Machine-learning estimates, not calculations

{"formula": "cubic Xe(110) on rhombohedral CsICl2(01-12)", "xc": "ML-predicted r2SCAN+rVV10", "interfacial work of separation [J/m^2]": 0.11}
{"formula": "C49 ZrSi2(010) on tetragonal K2PtCl4(201)", "xc": "ML-predicted r2SCAN+rVV10", "remark": "this method failed a lab check: work of separation", "interfacial work of separation [J/m^2]": 1.66}
{"formula": "tetragonal CuAu(110) on β-YSF(10-10)", "xc": "ML-predicted r2SCAN+rVV10", "remark": "this method failed a lab check: work of separation", "interfacial work of separation [J/m^2]": 0.68}
{"formula": "orthorhombic FeAl6(001) on orthorhombic Nb2C(201)", "xc": "ML-predicted r2SCAN+rVV10", "interfacial work of separation [J/m^2]": 3.81}
{"formula": "TaN(11-20) [P-62m] on L12 NbIr3(100)", "xc": "ML-predicted r2SCAN+rVV10", "interfacial work of separation [J/m^2]": 3.82}
{"formula": "HfSi(111) covered by Ru(0001)", "xc": "ML-predicted r2SCAN+rVV10", "remark": "this method has passed no lab check, and failed one on pairs that react", "interfacial work of separation [J/m^2]": 4.32}
{"formula": "tetragonal WSi2(101) on rock-salt CdO(100)", "xc": "ML-predicted r2SCAN+rVV10", "remark": "this method failed a lab check: work of separation", "interfacial work of separation [J/m^2]": 1.85}
{"formula": "monoclinic MoO2(10-1) on orthorhombic SrCaGe(001)", "xc": "ML-predicted r2SCAN+rVV10", "remark": "this method failed a lab check: work of separation", "interfacial work of separation [J/m^2]": 1.58}